Approximate values from a learned model for materials that may not exist

We ran ML-DFT-r2SCAN on Sc₂Ni₂Ge (C2/c) and found that its position of the lowest plasmon resonance is 15.2 eV.

We ran ML-DFT-r2SCAN on MnAlCo₂ (P4/mmm) and found that its position of the lowest plasmon resonance is 18.2 eV.